Predictions of a model fitted to DFT (not simulated directly).

the interface of β-AlIn0.25Ga0.75O3 with β-AlGaO3, strained to β-Ga2O3 (001) was studied in an ML model of a dielectric-dependent hybrid with spin–orbit coupling (remark: this method failed a lab check), where its hole barrier from the first layer into the second equals 0.0 eV.
Within ML-r²SCAN, the W host with Sb solute at T = 700 K is found to have a free energy of segregation to grain boundaries of -1.8 eV.